Surrogate-model predictions

4H-SiC in P6<sub>3</sub>mc, no. 186, Sc<sub>C</sub>-F<sub>i</sub> complex by ML-predicted HSE06 (remark: shallow levels aren't counted) => transition level above valence band (-1/-2) 2.46 eV
monoclinic HfO<sub>2</sub> in P2<sub>1</sub>/c, no. 14, N<sub>O</sub>-Va<sub>Hf</sub> complex by ML-predicted HSE06 (remark: shallow levels aren't counted) => transition level above valence band (+3/+1) 1.93 eV
HfZrO4 in Pc, C on Hf's site next to P on Hf's site, an ordered alloy by surrogate HSE06 (remark: shallow levels aren't counted) => transition level above valence band (+2/+1) 0.91 eV